Approximate values from a learned model for possibly hypothetical materials (not calculations)

We ran an ML model of the study of a defect (r²SCAN, against HSE06's band edges) on interstitial hydrogen in aluminium orthophosphate [P2/c, no. 13] (remark: further charges may be stable) and found that its defect formation energy E_f (EF at midgap, most favorable chemical potentials) is 1.91 eV.